Surrogate-model predictions

With ML-estimated HSE06, we obtain for Ni substituting for Ga next to Zr on the In site in CuAu-I ordered InGaAs2 in P-4m2 (an ordered alloy) a binding energy, neutral complex from neutral partners of 0.85 eV.

Calculations on the B_Cd-B_Cd complex in zinc-blende CdTe with estimated HSE06 yield a Fermi-level-dependent binding energy at the valence band's top of -0.29 eV.